Predictions of a model fitted to DFT for possibly hypothetical materials (not calculations):

[ML-HSE06] YVO4 in Cmcm, Si_V (remark: further charges may be stable): (0/+) donor level above the valence band = 0.74 eV